Surrogate-model predictions

Crystal & Space group & System & Theory & Remark & 0/-1 thermodynamic level (from VBM) [eV] \\
\hline
alpha-Al2O3 & R-3c & nearest-neighbour configuration of the Al monovacancy and the Sn_Al substitutional defect & ML-predicted HSE06 & shallow levels aren't counted & 1.39 \\